Approximate values from a learned model for real and hypothetical materials.

| formula | symmetry | theory | formation energy [eV/atom] |
|---|---|---|---|
| CoRh2Ga3 | P4/mmm | ML-r2SCAN meta-GGA | -0.54 |